{"formula": "CuAs2F8", "sg": "C2/m", "xc": "ML-r2SCAN+U", "bulk modulus B0 [GPa]": 20.8}
{"formula": "Sc7In3Cu2", "sg": "Cmmm", "xc": "ML-DFT-r2SCAN", "bulk modulus B0 [GPa]": 76}
{"formula": "Rb2Li2HfS4", "sg": "C2/m", "xc": "ML-r2SCAN+rVV10", "bulk modulus B0 [GPa]": 40.0}
{"formula": "Tl3Ag5Hg6SbSe15", "sg": "Pmn21", "xc": "ML-r2SCAN+rVV10", "bulk modulus B0 [GPa]": 45.8}
{"formula": "Mn6Al13Cu3Rh5", "sg": "P6mm", "xc": "ML-DFT-r2SCAN", "bulk modulus B0 [GPa]": 133}
{"formula": "La3Ag3Al2", "sg": "P21/m", "xc": "ML-DFT-r2SCAN", "bulk modulus B0 [GPa]": 58}
{"formula": "In7AgTe15", "sg": "P212121", "xc": "ML-r2SCAN+rVV10", "bulk modulus B0 [GPa]": 24.8}
{"formula": "CaHfNi2Sb2", "sg": "P-4m2", "xc": "ML-r2SCAN+rVV10", "bulk modulus B0 [GPa]": 103}
{"formula": "CaZn2PdF10", "sg": "P21/m", "xc": "ML-DFT-r2SCAN", "bulk modulus B0 [GPa]": 62}
{"formula": "Ba2HBr2F", "sg": "P4/nmm", "xc": "ML-r2SCAN+U+rVV10", "bulk modulus B0 [GPa]": 36.7}
{"formula": "Ba2AuGe2", "sg": "C2/m", "xc": "ML-DFT (LDA)", "bulk modulus B0 [GPa]": 46.6}
{"formula": "LaTa3O9", "sg": "P63/m", "xc": "ML-DFT-r2SCAN", "bulk modulus B0 [GPa]": 95}
{"formula": "La2FeVN4", "sg": "P4/mmm", "xc": "ML-DFT-r2SCAN", "bulk modulus B0 [GPa]": 155}
{"formula": "K25ZrNb7O32", "sg": "P1", "xc": "ML-DFT-r2SCAN", "bulk modulus B0 [GPa]": 36.6}
{"formula": "Ni2SiO5", "sg": "C2/m", "xc": "ML-r2SCAN+U", "bulk modulus B0 [GPa]": 112}
{"formula": "YPd2In", "sg": "R-3m", "xc": "ML-DFT-r2SCAN", "bulk modulus B0 [GPa]": 105}